Approximate values from a learned model for possibly hypothetical materials (not first-principles results):

Calculations on a-ZrO2 with a crystalline TaWN2 overlayer with ML-r²SCAN (remark: a learned potential made the glass; this method failed a lab check) yield an effective work function of 4.40 eV.

With ML-r²SCAN, we obtain for Ag3Rh on amorphous Al2O3 (remark: a learned potential made the glass; this method failed a lab check) an effective work function of 4.26 eV.

Calculations on AlPd on amorphous Al2O3 with 4.5 O/nm² between them with ML-r²SCAN (remark: a learned potential made the glass; this method failed a lab check) yield an effective work function of 4.60 eV.

Calculations on a-HfO2 with an AlV overlayer with ML-r²SCAN (remark: a learned potential made the glass; this method failed a lab check) yield an effective work function of 3.55 eV.

Calculations on a-SiO2 with a Pd3In overlayer with ML-r²SCAN (remark: a learned potential made the glass; this method failed a lab check) yield an effective work function of 4.48 eV.

With ML-r²SCAN, we obtain for a-ZrO2 with a Mn3Zn overlayer (remark: a learned potential made the glass; this method failed a lab check) an effective work function of 4.08 eV.

With ML-r²SCAN, we obtain for a-SiO2 with a CoV overlayer (remark: a learned potential made the glass; this method failed a lab check) an effective work function of 4.04 eV.

Calculations on a-SiO2 with a crystalline Au3V overlayer with ML-r²SCAN (remark: a learned potential made the glass; this method failed a lab check) yield an effective work function of 4.65 eV.